Surrogate-model predictions

{"formula": "zinc-blende GaAs", "case": "extra, interstitial Fe atom beside P on the Ga site", "xc": "surrogate HSE06", "binding energy of the +2 complex [eV]": 0.1}
{"formula": "bixbyite Y2O3", "case": "interstitial Co atoms [+2]", "xc": "ML-HSE06", "hopping barrier for long-range diffusion [eV]": 1.22}